Output of a DFT surrogate for materials that may not exist (not calculations)

* La3SnH6C9O12 (No. 5): ML-HSE06 estimated bandgap energy 3.12 eV
* KLiUTe3 (Cmcm): ML-HSE06 estimated bandgap energy 1.76 eV
* SrW2O6 (No. 12): ML-G0W0 with spin-orbit coupling estimated bandgap energy 2.37 eV
* MnP2PbSe3S3 (No. 99): ML-HSE06 estimated bandgap energy 2.10 eV
* MgAl2CdB30C10 (P21): ML-DD-r²SCANH with spin-orbit coupling estimated bandgap energy 1.91 eV
* Ag4Ti3O8 (No. 166): ML-HSE06 estimated bandgap energy 2.70 eV
* LiTlYBr5 (No. 15): ML-HSE06 estimated bandgap energy 4.65 eV
* BaSrMgSbP (No. 9): ML-GW (G0W0 from r²SCAN) estimated bandgap energy 1.83 eV
* Ga3AlGeSiAs4 (Pmn21): ML-HSE06 estimated bandgap energy 1.47 eV
* Nd5AlSi2O13 (No. 162): ML-HSE06 (remark: 4f levels left out) estimated bandgap energy 5.83 eV
* Rb3BeH5 (No. 140): ML-HSE06 estimated bandgap energy 4.48 eV
* Ca2Mg2BiON3 (P3m1): ML-HSE06 estimated bandgap energy 1.47 eV